A fitted model's guesses (not simulated directly)

BaGe12 (I4/mmm), (110) surface; ML-DFT (r2SCAN); surface energy γ: 0.68 J m-2
SrCa2N2 (P-3m1), (0001) surface; ML-r2SCAN+rVV10; surface energy γ: 0.67 J m-2
BaPbV2O7(010) surface (Cc); ML-DFT (r2SCAN); surface energy γ: 0.48 J m-2
Ba9Ca17MgO27(11-20) surface (P3m1); ML-DFT (r2SCAN); surface energy γ: 0.81 J m-2